Machine-learning estimates, not calculations

crystal, system, method, result
m-HfO2, In_Hf substitutional defect next to the Hf monovacancy, surrogate HSE06, complex binding energy with E_F at the host's own trapped hole's level 0.46 eV
4H-SiC, As_C-Co_C pair, estimated HSE06, "complex binding energy, As_C(+1) + Co_C(+1) → As_C–Co_C(+2) -0.18 eV"
α-quartz SiO2, complex of a single Nb atom replacing Si and the Si vacancy at nearest-neighbour separation, surrogate HSE06, complex binding energy for total charge -2 3.98 eV